Estimated by a model fitted to DFT

C in Fd-3m, Ge on C's site next to Pd on C's site
functional: estimated hybrid DFT (HSE06)
remark: shallow levels aren't counted
transition level above valence band (-1/-2): 4.36 eV